This document contains no calculations or measurements, only machine-learned estimates of what each named method would give. Some random noise has been added.

Surrogate r2SCAN+rVV10 puts the relaxed separation work for a layer of Pt(001) on a substrate of SrMoO4(112) (scheelite structure) with Cl impurities at 8.4e14 cm⁻² sandwiched between them (remark: this method failed a lab check: a work of adhesion's change between two substrates) at 0.52 J/m2.
Modelling a film of TiAl(101) on La2SiO5(-101) (X1 oxyorthosilicate structure) with C at 0.60 monolayer coverage at the interface (remark: not checked against measurements) with surrogate r2SCAN, one finds that the relaxed work of separation (impurity left on the energetically preferred surface) is 1.1 J/m2.
Entry for CuAu(101) on rutile-type ZnF2(110) with 8.1 N atoms per square nanometre between them (remark: this method failed a lab check: a work of adhesion's change between two substrates): surrogate r2SCAN+rVV10 work of separation (relaxed, with the impurity staying on whichever surface gives the lower energy) = 0.2 J/m2.
The work of separation for a film of Mo(110) on C-ended W2C(110) (ζ-Fe2N structure) with S impurities at 7.5e14 cm⁻² at the interface (remark: not checked against measurements), according to surrogate r2SCAN, is 0.6 J/m².
In surrogate r2SCAN+rVV10, the work of adhesion (energy per area to part the interface into relaxed surfaces, leaving the impurity where the energy is lower) associated with Ag(001) bonded to tetragonal zirconia-type ZrO2(101) with Ti at 2.9 atoms per nm² in between (remark: this method failed a lab check: a work of adhesion's change between two substrates) is 1.38 J/m².
The surrogate r2SCAN+rVV10 value of the relaxed interfacial work of separation for an interface holding S at 7.0 atoms per nm² between Pd(111) and wurtzite-type ZnO(10-10) (remark: this method failed a lab check: a work of adhesion's change between two substrates) is about 0.67 J/m².
For a layer of Au(111) on a substrate of rutile-type RuO2(101) with 13.4 C atoms per square nanometre sandwiched between them (remark: not checked against measurements), the relaxed separation work at the surrogate r2SCAN level of theory is 0.56 J/m².
